Estimates from a network trained on simulations (not simulated directly).

With ML-r²SCAN with HSE06 band edges, we obtain for the point defect W_i in Bi2WO6 (Cmc21) (under the most favorable growth conditions for the defect) (remark: further charges may be stable) a midgap formation energy of -0.22 eV.
With ML-r²SCAN with HSE06 band edges, we obtain for the point defect V_La in LaSbS (P213) (under the most favorable growth conditions for the defect) (remark: further charges may be stable) a midgap formation energy of 1.85 eV.
With ML-r²SCAN with HSE06 band edges, we obtain for the point defect C_P in Be4Si2PN7 (C2) (under the most favorable growth conditions for the defect) (remark: further charges may be stable) a midgap formation energy of 2.76 eV.
Calculations on Gd on Ce's site in CeO2 (Fm-3m) (in the growth that favours it most) with ML-r²SCAN with HSE06 band edges (remark: further charges may be stable) yield a midgap formation energy of 0.29 eV.
With an ML model of the study of a defect (r²SCAN, against HSE06's band edges, with one trapped carrier's self-interaction removed), we obtain for As on S's site in ZnBe2SeS2 (Cmc21) (remark: further charges may be stable) a ΔHf of the defect at EF = E_VBM + Eg/2 in its most favorable growth limit of 0.37 eV.
Calculations on As on Se's site in Bi2Se3 (R-3m) (in the growth that favours it most) with ML-r²SCAN+rVV10 with HSE06 band edges (remark: further charges may be stable) yield a midgap formation energy of 0.62 eV.
Calculations on the point defect Mg_Al in Sc3AlTe6 (R3) (under the most favorable growth conditions for the defect) with ML-r²SCAN with HSE06 band edges (remark: further charges may be stable) yield a midgap formation energy of -0.09 eV.
With an ML model of the study of a defect (r²SCAN, against HSE06's band edges), we obtain for the point defect Rh_Ti in ordered Ba0.25Sr0.75TiO3 (I4mm) (remark: further charges may be stable) a ΔHf of the defect at EF = E_VBM + Eg/2 in its most favorable growth limit of 0.06 eV.
Calculations on the point defect Tl_Cu in sulvanite-type Cu3VSe4 (under the most favorable growth conditions for the defect) with ML-r²SCAN with HSE06 band edges (remark: further charges may be stable) yield a midgap formation energy of 1.32 eV.
With ML-r²SCAN+rVV10 with HSE06 band edges, we obtain for the point defect Sb_Se in Ca15Te10Se3O2 (Immm) (under the most favorable growth conditions for the defect) (remark: further charges may be stable) a midgap formation energy of 0.54 eV.
With ML-r²SCAN with HSE06 band edges, we obtain for the point defect Hg_Ba in barite (BaSO4) (under the most favorable growth conditions for the defect) (remark: further charges may be stable) a midgap formation energy of 0.49 eV.
Calculations on the point defect F_O in Ga2GeO5 (Cmcm) (under the most favorable growth conditions for the defect) with ML-r²SCAN with HSE06 band edges (remark: further charges may be stable) yield a midgap formation energy of -0.67 eV.
With an ML model of the study of a defect (r²SCAN+rVV10, against HSE06's band edges), we obtain for the point defect Al_Zn in Sr2ZnP2 (R3m) (remark: further charges may be stable) a ΔHf of the defect at EF = E_VBM + Eg/2 in its most favorable growth limit of 0.32 eV.
With an ML model of the study of a defect (r²SCAN, against HSE06's band edges), we obtain for the point defect S_N in La2NHCl2 (Ibam) (remark: further charges may be stable) a ΔHf of the defect at EF = E_VBM + Eg/2 in its most favorable growth limit of 0.68 eV.
With ML-r²SCAN with HSE06 band edges, we obtain for the point defect Er_Bi in Be2BiSbO6 (R-3) (under the most favorable growth conditions for the defect) (remark: further charges may be stable) a midgap formation energy of 0.29 eV.
Calculations on the point defect As_Se in In6Se7 (P21/m) (under the most favorable growth conditions for the defect) with ML-r²SCAN+rVV10 with HSE06 band edges (remark: further charges may be stable) yield a midgap formation energy of 0.40 eV.